{"formula": "FeInPd", "sg": "Imma", "xc": "ML-r²SCAN", "reflectance at 650 nm [%]": 60.2}
{"formula": "Ce4Pd2O", "sg": "I4/mmm", "xc": "ML-r²SCAN", "reflectance at 650 nm [%]": 51.8}
{"formula": "ordered SrIn₀.₂₅Al₀.₇₅", "sg": "Pmm2", "xc": "ML-r²SCAN", "reflectance at 650 nm [%]": 50.0}
{"formula": "PdPt₆Rh₅", "sg": "Immm", "xc": "ML-r²SCAN", "reflectance at 650 nm [%]": 79.1}